A fitted model's guesses for possibly hypothetical materials (not first-principles results):

crystal, space group, theory, bulk modulus B0 [GPa]
tetragonal Na2Ba3Te2F4, "I4/mmm, #139", ML-r²SCAN, 39
rhombohedral TiMnFeNiSb2, "R3m, #160", ML-r²SCAN, 113